{"formula": "BaAl2InCu", "sg": "P-4m2", "xc": "ML-r2SCAN", "energy of formation [eV/atom]": -0.3}